Learned estimates of DFT results for possibly hypothetical materials

We ran ML-HSE06 on a learned potential's paths on migration of the Si vacancy in monoclinic Al8 Mg3 P14 Si3 (Pm, No. 6) (ion charge: 3, path: the easiest) and found that its diffusion energy barrier is 1.7 eV.